Approximate values: calculated results with some random noise added.

In approximate r2SCAN+rVV10 with HSE06 band edges, the electron barrier associated with the TiSe2/ML BiOBr junction (remark: this method failed a lab check: a barrier's change between two contacts, against spectra) is 0.76 eV.
Estimated electron barrier for a Sb(0001) coating on C(111) (diamond type) (approximate r2SCAN+rVV10 with HSE06 band edges): about 4.19 eV.
In this work, the electron barrier for Co2Si on InGaP2(110) (remark: this method failed a lab check: a barrier's change between two contacts on one III–V crystal; this method failed a lab check: a barrier's change between two nitrides or other such compounds on Si or Ge) at the approximate r2SCAN with HSE06 band edges level is 0.69 eV.
For a MoP(10-10) contact on Ba2ZnSb2(010) (remark: this method failed a lab check: a barrier's change between two metals on one substrate), we find the approximate r2SCAN+rVV10 with HSE06 band edges electron barrier to be 0.58 eV.
The approximate r2SCAN with HSE06 band edges result for the electron barrier of a RhTe contact to Si(110) (remark: this method failed its lab check) is about 0.2 eV.
For LuSi on 3C-SiC(110) (remark: this method failed its lab check), the approximate r2SCAN with HSE06 band edges electron barrier is 0.7 eV.
Note on a Pd2B contact to InP(001) (remark: this method failed its lab check): electron barrier with approximate r2SCAN with HSE06 band edges is 0.35 eV.
Using approximate r2SCAN+rVV10 with HSE06 band edges, we find that the electron barrier for a Cu(100) contact on Ba2CaWO6(001) (remark: this method failed a lab check: a barrier's change between two metals on one substrate) is 0.4 eV.
Property: electron barrier; system: a Rh(001) coating on HfO2(101) (tetragonal zirconia type); approximate r2SCAN+rVV10 with HSE06 band edges value: about 2.8 eV.
With approximate r2SCAN with HSE06 band edges, the electron barrier for a VRh contact to Ge(001) (remark: this method failed its lab check) is 0.81 eV.
For the electron barrier of a LaPt5 contact to β-Ga2O3(100) (remark: this method failed its lab check), approximate r2SCAN with HSE06 band edges yields about 0.51 eV.
Applied to an YCu5(0001) contact on PbS(111) (remark: this method failed a lab check: a barrier's change between two metals on one substrate), approximate r2SCAN+rVV10 with HSE06 band edges gives the electron barrier as about -0.68 eV.
With the approximate r2SCAN+rVV10 with HSE06 band edges functional, the electron barrier for a Sc2C(0001) contact on rhombohedral GeTe(11-20) (remark: this method failed a lab check: a barrier's change between two metals on one substrate) works out to about 0.68 eV.
Question: For amorphous Al0.7Ga0.3O1.5 on monolayer WSe2 (remark: a learned potential made the glass; this method failed its lab check), what is the electron barrier in approximate r2SCAN with hybrid band edges? Answer: 0.5 eV.
With the approximate r2SCAN+rVV10 with HSE06 band edges functional, the electron barrier for a CuAl2(101) contact on SnS(100) (remark: this method failed a lab check: a barrier's change between two metals on one substrate) works out to about 0.11 eV.
According to approximate r2SCAN+rVV10 with HSE06 band edges, the electron barrier for a WP2(010) contact on CsICl2(10-11) (remark: this method failed a lab check: a barrier's change between two metals on one substrate) equals about 0.25 eV.
